Surrogate-model predictions

With estimated HSE06 hybrid DFT, we obtain for the Li$_\text{i}$-C$_\text{i}$ associate in gallium nitride (GaN) a pairing energy (C$_\text{i}^{-}$ + Li$_\text{i}^{+}$ + e⁻ → (C$_\text{i}$–Li$_\text{i}$)$^{-}$, isolated defects minus complex) of 1.34 eV. With ML-predicted HSE06 hybrid DFT, we obtain for K on Hf's site next to interstitial Be in HfO2 (space group Pca21) a pairing energy (K$_\text{Hf}^{+}$ + Be$_\text{i}^{2+}$ → (K$_\text{Hf}$–Be$_\text{i}$)$^{3+}$, isolated defects minus complex) of 0.12 eV. Calculations on the Sb$_\text{Si}$-Cl$_\text{Si}$ associate in Si with ML-estimated HSE06 hybrid DFT (remark: shallow levels aren't counted) yield a (+/2+) thermodynamic transition level above the valence band edge of 0.55 eV. With ML-HSE06 hybrid DFT, we obtain for Mg on C's site next to P on C's site in 3C-SiC (space group F-43m) (remark: shallow levels aren't counted) a (+/2+) thermodynamic transition level above the valence band edge of 0.55 eV. Calculations on the Fe$_\text{Al}$-As$_\text{N}$ associate in aluminum nitride (AlN) with ML-estimated HSE06 hybrid DFT (remark: shallow levels aren't counted) yield a (0/+) thermodynamic transition level above the valence band edge of 1.86 eV. With estimated r2SCAN meta-GGA, we obtain for Al$_\text{i}$ migration in zirconium oxide (ZrO$_{2}$) (space group P2$_{1}$/c, no. 14) (monoclinic, singly positive) a migration barrier of 2.46 eV. Calculations on the Si$_\text{Ge}$-Sc$_\text{Ge}$ associate in α-quartz GeO$_{2}$ with ML-estimated HSE06 hybrid DFT (remark: shallow levels aren't counted) yield a (0/+) thermodynamic transition level above the valence band edge of 0.94 eV. Calculations on the B$_\text{Si}$-As$_\text{Si}$ associate in alpha-quartz SiO$_{2}$ (space group P3$_{2}$21, no. 154) with ML-predicted HSE06 hybrid DFT yield a pairing energy (Fermi energy at mid-gap, isolated defects minus complex) of 1.44 eV. With estimated HSE06 hybrid DFT, we obtain for Nb$_\text{i}$ migration in aluminum oxide (Al$_{2}$O$_{3}$) (space group R-3c, no. 167) (corundum, net charge +5) a migration barrier of 4.68 eV.